Approximate values from a learned model for known or invented materials.

ML-r²SCAN+rVV10 run on trigonal GeO2(10-10) deposited on tetragonal Sr4As2O(001) (remark: this method failed a lab check) finished: interfacial work of separation = 2.1 J m-2
ML-r²SCAN+rVV10 run on cubic NbO(100) deposited on NaCl-type NaI(100) (remark: this method failed a lab check) finished: interfacial work of separation = 0.7 J m-2
ML-r²SCAN+rVV10 run on P63/mmc InGaO3(10-10) on Fdd2 Ba3P4(110) (remark: this method failed a lab check) finished: interfacial work of separation = 1.2 J m-2
ML-r²SCAN+rVV10 run on Pm-3m Ca3SnO(100) on Pn-3m Ag2O(100) (remark: this method failed a lab check) finished: interfacial work of separation = 2.7 J m-2